Calculated results with some random noise added

Calculations on N on O's site next to interstitial H in β-Ga2O3 [C2/m] with approximate HSE06 hybrid DFT yield an E_bind for EF at midgap (isolated defects minus complex) of 1.1 eV.
Calculations on the (B_Si + Oᵢ) complex in 4H-SiC [P6₃mc, No. 186] with approximate HSE06 hybrid DFT (remark: B_Si–O_i(+1) can rearrange into a lower defect; B_Si–O_i can rearrange into a lower defect) yield a transition level ε(+1/0) measured from the VBM of 1.06 eV.
Calculations on interstitial N next to interstitial N in monoclinic HfO2 [P21/c] with approximate HSE06 hybrid DFT yield a transition level ε(-1/-2) measured from the VBM of 4.11 eV.
Calculations on the (Ga_Al + Cuᵢ) complex in sapphire (Al₂O₃) with approximate HSE06 hybrid DFT yield a transition level ε(+2/+1) measured down from the CBM of 5.52 eV.